These calculated values have been blurred a little, so none is exact

Calculations on one Cu atom in an interstitial position and the C-on-O substitution on neighbouring sites in baddeleyite-type HfO2 with approximate HSE06 (remark: C_O–Cu_i(+5) may not be converged; a level of C_O–Cu_i may be missing) yield an energy lowering upon pairing, C_O(+4) + Cu_i(+1) → C_O–Cu_i(+5) of 0 eV. Calculations on the nearest-neighbour pair of the C-on-Ga substitution and the F-on-N substitution in wurtzite GaN with approximate HSE06 yield an energy lowering upon pairing, C_Ga(+1) + F_N(+2) → C_Ga–F_N(+3) of 1.25 eV.